ML estimates for known or invented materials:

Calculations on a Ti2Ir2SnSe(102) slab [I-42d] with ML-r2SCAN yield an ionization energy of 4.29 eV.

Calculations on ZrMn6Ge6 [P6/mmm] with ML-r2SCAN yield a mean linear thermal expansion at 300 K of 12.2 ppm/K.

With ML-HSE06, we obtain for CoPu2O5 [Pbcn] a predicted band gap of 2.12 eV.

Calculations on a beryllium-on-silicon antisite in BeSiAs2 [P-42c] with ML-r2SCAN with HSE06 band edges (remark: further charges may be stable) yield a transition level above valence band (+1/0) of 0.01 eV.

With ML-HSE06 + SOC, we obtain for the AlP1−xSbx (x = 0.1875)/GaAs1−xPx (x = 0.4375) heterojunction, (001) orientation, at the in-plane lattice constant of In0.125Ga0.875As (remark: this method failed a lab check) a hole barrier from the first layer into the second of -0.34 eV.

With ML-HSE06, we obtain for HfMgBiAsO7 [P-1] an electronic permittivity of 4.32.

With ML-r2SCAN+rVV10, we obtain for a-Se0.63Ag0.15Sb0.13Ge0.09 (remark: a learned potential made the glass) a Young's modulus of 23.5 GPa.

Calculations on a-Se0.47Si0.33Ge0.2 with ML-r2SCAN+rVV10 (remark: a learned potential made the glass) yield a formation energy of -0.17 eV/atom.

With ML-HSE06 + SOC, we obtain for the In0.5625Al0.3125Ga0.125As/Cd0.375Mg0.625S0.1875Se0.8125 heterojunction, (001) orientation, at the in-plane lattice constant of InP (remark: this method failed a lab check) a hole barrier from the first layer into the second of 1.32 eV.

With ML-HSE06 with spin-orbit coupling where it matters, over all directions, we obtain for Rb10Ta5Te8Au5S12 [Pmc21] a mean electron mass of 1.16 m_e.

Calculations on a cubic lithium antimonide (111)/orthorhombic zirconia(110) junction with ML-r2SCAN+rVV10 with HSE06 band edges yield a valence offset (film less substrate) of 4.29 eV.

Calculations on a NiB2C2(010) slab [Pnnm] (from the bulk band edges) with ML-r2SCAN yield an ionization energy of 4.86 eV.

With ML-r2SCAN, we obtain for Mn3V3P6Ir4Ru8 [P-31m] a plasma frequency of 2.36 eV.

Calculations on a nitrogen vacancy in Mg2AsN3 [Cmc21] with ML-HSE06 (remark: further charges may be stable) yield a transition level above valence band (+1/0) of 2.91 eV.

With ML-r2SCAN with HSE06 band edges, we obtain for a lithium-for-cadmium substitution in CdCN2 [R-3m] (remark: further charges may be stable) a transition level above valence band (0/-1) of 0.33 eV.

With ML-r2SCAN+rVV10 with HSE06 band edges, we obtain for a film of gallium(010) on lithiophosphate-structured lithium phosphate (110) an electron barrier of 4.93 eV.

Calculations on a RbTlIrF6(0001) slab [P-31c] with ML-r2SCAN yield a surface energy of 0.12 J/m2.

Calculations on Ca3La18Sb4N9O8 [R-3m] with ML-r2SCAN, quasi-harmonic to first order yield a mean linear thermal expansion at 300 K by r2SCAN of 10.3 10⁻⁶/K.

With ML-r2SCAN+rVV10, we obtain for a-In0.59Mg0.22Si0.19Ox (remark: a learned potential made the glass) a density of 5.39 g/cm³.

With ML-HSE06, we obtain for amorphous yttrium silicon oxynitride (Y0.6Si0.4O1.576N0.083) (remark: a learned potential made the glass) a predicted gap with tail states of 5.04 eV.

With ML-PBEsol, we obtain for Ho4Mn3Ga12Pt2 [Im-3m] a bulk modulus of 114 GPa.

With ML-HSE06 + SOC, we obtain for the In0.625Ga0.375As0.25P0.75/indium arsenide heterojunction, (110) orientation, at the in-plane lattice constant of GaAs (remark: this method failed a lab check) an electron barrier from the first layer into the second of -0.52 eV.

Calculations on rhodium containing dissolved palladium at 600 kelvin with ML-r2SCAN yield a free energy of segregation to grain boundaries of -0.24 eV.

Calculations on Ta3Mn7Pd9Pt16 [Pna21] with ML-r2SCAN yield an energy of formation of -0.60 eV/atom.

With ML-r2SCAN+D3, we obtain for a-S0.71As0.29 (remark: a learned potential made the glass) a predicted gap without tail states of 2.15 eV.

Calculations on zinc at an interstitial site in orthorhombic Al2Mo3O12 with an ML model of the study of a defect (r2SCAN, against HSE06's band edges, with one trapped carrier's self-interaction removed) (remark: further charges may be stable) yield a defect's formation energy in mid-gap, under the growth that favours it of 0.86 eV.

With ML-r2SCAN+rVV10, we obtain for SrSn2Sb2 [P-3m1] (remark: without LO-TO splitting) a top optical phonon of 158 cm-1.

With ML-r2SCAN, we obtain for Ba12ZrMn2Ni [P-31c] a bulk modulus of 11.2 GPa.

Calculations on P2/c InTaO4(010) on P-3m1 MgAl2C2(0001) with ML-r2SCAN+rVV10 with HSE06 band edges yield a valence offset (film less substrate) of -3.64 eV.

With ML-r2SCAN, we obtain for a neutral nitrogen vacancy in Mg4Ti3TaN8 [R-3m] (N-rich) a defect formation energy of 3.40 eV.

With ML-HSE06 + SOC, we obtain for the gallium arsenide/ZnSe1−xTex (x = 0.0625) heterojunction, (001) orientation, at the in-plane lattice constant of GaAs (remark: this method failed a lab check) an electron barrier from the first layer into the second of 0.11 eV.

Calculations on GeCuH4 [Cmc21] with ML-r2SCAN yield a shear modulus of 9.6 GPa.